Approximate values from a learned model for known or invented materials:

We ran ML-r²SCAN+rVV10 on C8H28Cl8N4O2Sb (P-1, No. 2) and found that its electron effective mass is 6.4 electron masses.